Machine-learning estimates, not calculations

Within ML-estimated HSE06, a complex of a F atom occupying an O site and substitutional Na on the Be sublattice in wurtzite BeO is found to have a binding energy (positive if they attract) (between neutral defects) of 8.76 eV. Within estimated r2SCAN, interstitially diffusing Cr [+1] in SiO2 in P3221 (α-quartz) is found to have a long-range migration barrier of 0.44 eV.